Estimates, from a fitted model

ML-estimated refractive index:
Rb2Co2Mo3O12 = 1.83
Ca2AsBrO4 = 1.73
Fe0.6Mg0.38Mn0.014Sr0.006CO3 = 1.76
Zn3P4O6F6 = 1.55
Sr0.153Ti0.867O2 = 2.37
K2Mg2Mo3O12 = 1.72
CuF = 1.88
Lu2Tl2B2S7 = 2.51
GaH3 = 1.76
AgGaO7P2 = 1.71
Li1.88Tl0.12CO3 = 1.60
K3Mn2ClO11 = 1.77
Ca3C2H12O12 = 1.55
Rb3Ga2Fe3PdBr17 = 1.85
Mg0.86Cd0.14O = 1.81
Ba3Fe2Ge3O12 = 1.83
Ca3TiPd2Si2As6O20 (P-3c1, no. 165) = 1.92
Ca3Cd3Te2S12 = 2.47
ZnH4(ClO)2 = 1.59
KEr(WO4)2 = 2.03
TbB5CuS10 = 2.48
K2Cu2W3O16 = 2.01
Ni0.3Fe1.7S3O12 = 1.76
NH4CdF3 = 1.49
Na3SmH6 = 1.89
Ge0.2O0.8 = 1.62
SrCuN2O7 = 1.66
Se0.8S0.2 = 2.83
CuH12S2Br4N2 = 1.83
Mn3S3O10 = 1.66
WS1.18Se0.82 = 3.68
CdIn4GeAs5P = 3.56